Approximate values from a learned model for real and hypothetical materials (not simulated directly)

ML-DFT-r2SCAN predicts that Ge₃Rb₂Si₃ (space group C2/m) has a heat of formation of -0.10 eV per atom.
ML-DFT-r2SCAN gives amorphous B49Al29Ag22 oxide (remark: a learned potential made the glass) a low-frequency dielectric constant of 6.90.
ML-DFT-r2SCAN predicts that AsCoHf (space group Pnma) has an ωp of 0.96 eV.
ML-r²SCAN+rVV10 gives BaSrS2 (space group R-3m) a me* of 0.44 m0.
ML-r²SCAN with HSE06's shift predicts that amorphous Cu74Ta18B8 oxynitride with 43% N (remark: a learned potential made the glass; this method failed a lab check) has an estimated Tauc gap of 2.83 eV.
ML-DFT-r2SCAN gives F₃GaMg₃O₃ (space group P6₃/m) an ion-clamped dielectric constant of 2.51.
ML-r²SCAN+rVV10 gives a-B₄₇Ca₃₆H₁₇ (density 2.855 g/cm³) (remark: a learned potential made the glass) a formation energy per atom of -0.10 eV per atom.
ML-DFT-r2SCAN predicts that the (110) surface plane of Au₅Zn₇ (space group C2/m) has a workfunction of 4.51 eV.
ML-HSE06 + spin-orbit coupling gives the Al₀.₈₇₅Ga₀.₁₂₅As₀.₉₃₇₅Sb₀.₀₆₂₅/Ga₀.₂₅Al₀.₇₅As heterojunction, pseudomorphic on Ge(110) (remark: this method failed a lab check) a valence band offset (first layer relative to the second layer) of 0.10 eV.
ML-HSE06 + spin-orbit coupling predicts that the Ga₀.₆₂₅Al₀.₃₇₅As/AlSb₀.₃₁₂₅As₀.₆₈₇₅ heterojunction, pseudomorphic on InP(001) (remark: this method failed a lab check) has a conduction band offset (second layer relative to the first layer) of 0.20 eV.
ML-DFT-r2SCAN gives Ag₃Al₁₅Mg₂RhSi₁₄ (space group Cm) an ωp of 2.43 eV.
ML-r²SCAN+rVV10 with HSE06 band edges predicts that KI (100) [Fm-3m] on As₂Te₃ (001) [C2/m] has a valence band offset (film relative to the substrate) of -1.36 eV.
ML-r²SCAN+U+rVV10 predicts that CoMnO₄Pt (space group Pnma) has a bulk modulus B of 173 GPa.
ML-r²SCAN+rVV10 gives GaAs (100) [F-43m] with a Ni₃C (01-12) [R-3c] overlayer, lattice match 2 (remark: this method failed a lab check) a work of separation per unit area of 3.05 J m-2.
ML-r²SCAN+rVV10 predicts that a-SiO₂-Al₂O₃-B₂O₃-ZrO₂ (11.4 mol% Al₂O₃, 8.4 mol% B₂O₃ and 7.2 mol% ZrO₂, balance SiO₂) (remark: a learned potential made the glass) has a Young's modulus of 65 GPa.
ML-HSE06 + spin-orbit coupling gives the Al₀.₀₆₂₅Ga₀.₉₃₇₅As₀.₁₂₅Sb₀.₈₇₅/InP₀.₆₂₅As₀.₃₇₅ heterojunction, pseudomorphic on GaSb(001) (remark: this method failed a lab check) a conduction band offset (second layer relative to the first layer) of -0.47 eV.
ML-DFT-r2SCAN gives amorphous Si65Sr26B9 oxide (remark: a learned potential made the glass) a low-frequency dielectric constant of 6.49.
ML-DFT-r2SCAN predicts that Ca3MgIn2GeN6 (space group Cc) has a κL (avg., isotopically pure, 300 K, r2SCAN-BTE) of 4.6 W/(m K).
ML-DFT-r2SCAN predicts that Fe₄Ir₂Os₆ScY₃ (space group Fm-3m) has an estimated band-gap energy of 0.00 eV.
ML-r²SCAN+rVV10 with HSE06 band edges gives the Mg_Al defect in AlCuTe₄Zn₂ (space group I-42m) (under the most favorable growth conditions for the defect) (remark: further charges may be stable) a ΔHf (EF = E_VBM + Eg/2) of -0.11 eV.
ML-DFT-r2SCAN gives Pd8Si9 (space group Immm) an estimated band-gap energy of 0.00 eV.
ML-DFT-r2SCAN predicts that C14H16O2Pd (space group C2221) (at 300 K) has a κL (isotopically pure) of 1.27 W/(m K).
ML-r²SCAN+rVV10 with HSE06 band edges predicts that monolayer PdS2 on Rh(100) (remark: this method failed a lab check) has an n-type barrier height of 0.78 eV.
ML-r²SCAN+rVV10 gives amorphous Fe48Zn23Si16La13 oxide (remark: a learned potential made the glass) a density (d) of 4.99 g/cm^3.